Neural-network predictions for possibly hypothetical materials:

formula & symmetry & functional & remark & predicted energy gap [eV] \\
\hline
Tm2Ir9B6 & P6/mmm & ML-r2SCAN meta-GGA & 4f levels left out & 0.00 \\
Co$_{5}$Mg$_{3}$ & Cmmm & ML-DFT-LDA & - & 0.00 \\
RbBa3Sn2TaO10 & P4/nmm & ML-r2SCAN meta-GGA & - & 2.65 \\
BaNi7BiF19 & P1 & ML-r2SCAN+U & - & 4.63 \\
Y3Zr4IrRh16 & P6/mmm & ML-r2SCAN meta-GGA & - & 0.00 \\
BaSc$_{6}$Sn$_{2}$ & P4/mmm & ML-r2SCAN meta-GGA & - & 0.00 \\
Al$_{2}$Cu$_{3}$InLa$_{6}$S$_{10}$Se$_{5}$ & C2/c & ML-r2SCAN+D4 & - & 1.78 \\
FeGa$_{2}$Ta & I$\bar{4}$m2 & ML-r2SCAN meta-GGA & - & 0.00 \\
Br$_{6}$LiPaRb & P2 & ML-r2SCAN+rVV10 & - & 1.20 \\
AgCu(NH3)4(SCN)3 & C2/m & ML-r2SCAN+rVV10 & - & 1.36 \\
LaP$_{2}$RbS$_{6}$ & P2$_{1}$/c & ML-r2SCAN meta-GGA & - & 3.13 \\
Y3Sc2TiGa4Co7 & P-1 & ML-r2SCAN meta-GGA & - & 0.00 \\